Estimated by a model fitted to DFT

## wurtzite GaN, Fe–Sr defect pair (Fe(Ga)–Sr(Ga))
ML-estimated HSE06 results
binding energy for (Fe(Ga)–Sr(Ga))^{0} from Fe(Ga)^{0} + Sr(Ga)^{0} (energy released on pairing): 0.41 eV

## zinc-blende AsGa (F-43m), C–N defect pair (C(Ga)–N(As))
ML-estimated HSE06 results
binding energy for (C(Ga)–N(As))^{1-} from C(Ga)^{1-} + N(As)^{0} (energy released on pairing): 0.68 eV

## diamond cubic Si (Fd-3m), Te on Si's site next to interstitial vanadium (V, which isn't a vacancy)
ML-estimated HSE06 results
binding energy for Fermi energy at the valence band edge (energy released on pairing): -0.83 eV

## w-AlN, Y–Cr defect pair (Y(Al)–Cr(i))
ML-HSE06 results
binding energy for neutral pair from neutral constituents (energy released on pairing): 0.49 eV

## monoclinic Ga2O3, Al–As defect pair (Al(Ga)–As(O))
ML-estimated HSE06 results
binding energy for (Al(Ga)–As(O))^{1-} from Al(Ga)^{0} + As(O)^{1-} (energy released on pairing): -0.18 eV

## 4H-SiC (P63mc), S on Si's site next to Y on Si's site
ML-estimated HSE06 results
binding energy for neutral pair from neutral constituents (energy released on pairing): 2.54 eV

## alpha-Al2O3, Zr–Ni defect pair (Zr(Al)–Ni(i))
ML-HSE06 results
binding energy for (Zr(Al)–Ni(i))^{1-} from Zr(Al)^{1-} + Ni(i)^{0} (energy released on pairing): 1.32 eV

## monoclinic HfO2 (P21/c), Zr on Hf's site next to interstitial Hf
surrogate HSE06 results
binding energy for (Zr(Hf)–Hf(i))^{2+} from Zr(Hf)^{0} + Hf(i)^{2+} (energy released on pairing): 0.24 eV

## bixbyite In2O3 (Ia-3), Y on In's site next to interstitial C
surrogate HSE06 results
binding energy for (Y(In)–C(i))^{3+} from Y(In)^{0} + C(i)^{3+} (energy released on pairing): 0.17 eV